compound; space group; case; functional; remark; result
Ba(N3)2; P21/m; oxygen at the nitrogen position; ML-r²SCAN with HSE06 band edges; further charges may be stable; transition level above valence band (+1/0) 1.96 eV
potassium tantalate/sodium niobate heterostructure on a (001) SrTiO3 substrate; -; -; an ML model of a dielectric-dependent hybrid+SOC; this method failed a lab check; hole barrier from the first layer into the second -0.09 eV
Rb6CaZn9PdAu6; P-62m; -; ML-r2SCAN meta-GGA; -; resistivity at 300 K 35.1 μΩ cm
indium monoselenide (0001) [P-6m2] with an orthorhombic CaAg(001) overlayer; -; -; ML-r²SCAN+rVV10; this method failed a lab check; work of separation 0.94 J/m²
melt-quenched amorphous SbTeS (atomic ratio Sb:Te:S = 24:10:66); -; -; ML-r²SCAN+D3; a learned potential made the glass; formation energy -0.06 eV/atom
CuK2SiS2; I-4m2; sulfur on the silicon site; ML-HSE06 hybrid DFT; further charges may be stable; transition level above valence band (+1/0) 0.37 eV
C8H12NO5PS2; P21/m; -; ML-G0W0 with spin-orbit coupling; -; predicted band gap 5.40 eV
Sr7MgGe2N8; P-4; -; ML-TASK; -; predicted band gap 2.77 eV
KTlAg2Te2; C2/c; -; ML-r²SCAN+rVV10; without LO-TO splitting; highest zone-center phonon 147 cm-1
Cs4Ba3Lu2S8; C2; -; ML-r2SCAN meta-GGA; -; formation energy -2.03 eV/atom
RbKGa2H8; R-3; -; ML-r2SCAN meta-GGA; -; hole mass 3.8 m_e
potassium niobate/barium stannate heterostructure on a (001) KTaO3 substrate; -; -; an ML model of a dielectric-dependent hybrid+SOC; this method failed a lab check; hole barrier from the first layer into the second 0.54 eV
melt-quenched amorphous HfBNH (atomic ratio Hf:B:N:H = 59:24:8:9, density 2.268 g/cm³); -; -; ML-r²SCAN+rVV10; a learned potential made the glass; formation energy -0.47 eV/atom
TiCr2Pt9; P4/mmm; -; ML-r2SCAN meta-GGA; -; bulk modulus 245 GPa
amorphous P66Mo34 oxide; -; -; ML-r²SCAN with HSE06's shift; "a learned potential made the glass; this method failed a lab check"; predicted Tauc gap 3.90 eV
tetragonal Nb3Si2(111) with a hexagonal molybdenum mononitride (11-20) overlayer; -; -; ML-r²SCAN+rVV10; this method failed a lab check; work of separation 3.98 J/m²
amorphous silicon titanium oxynitride (Ti/(Si+Ti) = 0.21, N/(N+O) = 0.07); -; -; ML-r2SCAN meta-GGA; a learned potential made the glass; formation energy -2.79 eV/atom
amorphous Co57Ti30Nb13 oxide; -; -; ML-r²SCAN with HSE06's shift; "a learned potential made the glass; this method failed a lab check"; predicted Tauc gap 3.90 eV
Mg4RuIn8Sn3As16; I-4m2; neutral missing magnesium atom, under magnesium-rich conditions; ML-r²SCAN+rVV10; -; formation energy 3.43 eV
Sr2MgTeO6; C2/m; nitrogen at the oxygen position; ML-DD-RSH-CAM; further charges may be stable; transition level above valence band (+1/0) 2.50 eV
lanthanum gallate (010)–chromium(110) interface; -; -; ML-r²SCAN+rVV10 with HSE06 band edges; -; electron barrier 2.02 eV
AgMg2GaSe4; I-42m; -; ML-r²SCAN and r²SCAN+rVV10; -; static dielectric constant 7.9
Mg3V2O5; C2; -; ML-r2SCAN meta-GGA; -; hole mass 9.4 m_e
AgN3O8; Pnc2; -; ML-r2SCAN meta-GGA; -; predicted band gap 2.66 eV